Calculated results with some random noise added

{"formula": "cubic diamond (C)", "case": "1NN complex of P occupying one C site with the Si-on-C substitution", "xc": "approximate HSE06", "ε(+1/-1) referenced to the valence band edge [eV]": 5.41}
{"formula": "wurtzite GaN", "case": "Fe-on-Ga substitution and the F_i defect on neighbouring sites", "xc": "approximate HSE06", "remark": "Fe_Ga–F_i can rearrange into a lower defect", "transition level above valence band (0/-1) [eV]": 1.25}
{"formula": "argutite (GeO2)", "case": "As on Ge's site next to a vacancy of Ge", "xc": "approximate HSE06", "remark": "As_Ge–v_Ge can rearrange into a lower defect", "thermodynamic -2/-3 level above the valence band [eV]": 2.03}
{"formula": "bixbyite Y2O3", "case": "O atom at an interstitial site", "xc": "approximate HSE06", "position of the 0/-2 level above the VBM [eV]": 2.06}
{"formula": "wurtzite AlN", "case": "Ga_Al-N_i pair", "xc": "approximate HSE06", "transition level above valence band (-1/-3) [eV]": 4.49}
{"formula": "monoclinic HfO2", "sg": "P21/c", "case": "S on O's site next to Ta on Hf's site", "xc": "approximate HSE06", "remark": "S_O–Ta_Hf(+5) may not be converged; the host may rearrange around S_O–Ta_Hf(+5); a level of S_O–Ta_Hf may be missing", "+5/+3 thermodynamic level (from VBM) [eV]": 1.22}
{"formula": "InGaZnO4", "sg": "P2/m", "case": "complex of a Li_Zn substitution and Li at a Zn site, an ordered alloy", "xc": "approximate HSE06", "remark": "the host may rearrange around Li_Zn–Li_Zn(0)", "0/-1 thermodynamic level (from VBM) [eV]": 0.44}
{"formula": "silicon", "case": "Ga_Si-Pt_Si complex", "xc": "approximate HSE06", "ε(+1/0) referenced to the valence band edge [eV]": 0.43}
{"formula": "4H-SiC", "case": "complex of Al on the Si sublattice and the C_Si substitutional defect at nearest-neighbour separation", "xc": "approximate HSE06", "0/-1 thermodynamic level (from VBM) [eV]": 0.3}
{"formula": "ZB InP", "case": "vacancy on the P sublattice with the Zn-on-In substitution as its nearest neighbour", "xc": "approximate HSE06", "+2/0 thermodynamic level (from VBM) [eV]": 0.6}
{"formula": "monoclinic ZrO2", "sg": "P21/c", "case": "O atom at an interstitial site", "xc": "approximate HSE06", "thermodynamic +2/0 level above the valence band [eV]": 1.3}
{"formula": "cubic Sc2O3", "sg": "Ia-3", "case": "Al on the Sc sublattice and a single O vacancy on neighbouring sites", "xc": "approximate HSE06", "thermodynamic +2/+1 level above the valence band [eV]": 3.67}
{"formula": "rock-salt MgO", "case": "one Sc atom in place of a host Mg atom in the first coordination shell of Li at a site normally held by Mg", "xc": "approximate HSE06", "+1/0 level relative to the VBM [eV]": -0.33}
{"formula": "α-Al2O3", "case": "C replacing an Al atom paired with a Ge_Al substitution", "xc": "approximate HSE06", "remark": "C_Al–Ge_Al(-3) has rearranged away from the named sites; the host may rearrange around C_Al–Ge_Al(-3); C_Al–Ge_Al(-4) can rearrange into a lower defect; C_Al–Ge_Al(-4) has rearranged away from the named sites; the host may rearrange around C_Al–Ge_Al(-4); C_Al–Ge_Al(-4) may not be converged", "transition level for -3/-4 relative to the VBM [eV]": 6.45}
{"formula": "HfZrO4", "sg": "Pc", "case": "N_O-Sc_Hf pair, an ordered alloy", "xc": "approximate HSE06", "+3/+2 thermodynamic level (from VBM) [eV]": 1.78}
{"formula": "β-Ga2O3", "case": "nearest-neighbour pair of C occupying one O site and C occupying one O site", "xc": "approximate HSE06", "ε(-1/-2) above the valence band maximum [eV]": 3.7}